Neural-network predictions (not simulated directly).

ML-DFT (r2SCAN) gives LaNbO4 (I41/a) a high-frequency dielectric constant of 4.25.